Estimates, from a fitted model

For each compound: ML-estimated energy of formation [eV/atom]; ML-estimated average atomic volume [Å³]; ML-estimated Debye temperature [kelvins]; ML-estimated shear modulus [GPa]
AlGe3I15 is -0.41 42.5 108 5.4
Sr2Mn4InP5 is -0.81 20.4 319 37
SbSe₂ [Pa3̄] is -0.21 27.0 172 14
Eu₀.₁Nd₀.₉CoO₂.₉₈₅ is -2.59 10.83 466 90
Hg₄Au is -0.04 22.9 91.6 10
NdS₃ is -1.59 21.8 276 31
Fe₂O₁₃Sr₄W₂ is -2.69 12.47 410 65
CeGd is -0.08 33.5 145 17
Gd₀.₀₅La₀.₉₅H₂.₉ is -0.61 11.33 379 41
YbBi is -0.92 30.9 145 21
CsTmAg₂ is -0.12 32.8 121 10
MoWO₆ is -2.06 13.76 367 53
In3P [P63/mmc] is -0.13 24.5 185 21
SrH₂Cl₂O is -1.98 16.43 289 17
CsN is -0.19 30.8 121 6.3
H₂Cl is -0.34 16.70 171 2.9
Br₉Cl₁₂Ga₃K₆Pr₂ is -1.94 31.1 155 6.9
Tb₃In₂S₇I is -1.65 23.8 240 27
Fe₂Br₂Cl₃ is -0.95 24.9 170 10
Mg₅Ge₃ is -0.32 21.4 442 43
NaSe3 is -0.48 26.6 176 9
Cs₂ReBr₆ is -1.27 34.3 114 6.5
Ru₀.₄₅Co₀.₅₅O₂ is -1.14 9.83 565 90
SmOF is -4.18 14.15 395 65
K3S2Tl is -1.05 31.7 175 9
Pd₂In is -0.58 16.10 236 40
Er₄S₃Se₃ is -2.22 25.4 247 31
TlV2Cl3O13 [Ima2] is -0.78 15.40 234 12
Tl₂Ti₂O₇ is -2.14 11.88 400 72
LaS₀.₇₉Se₀.₂₁I is -2.17 32.2 182 18
Sr5Zn5O13 is -2.18 13.48 379 46
SrTiF₆ is -3.83 13.67 341 26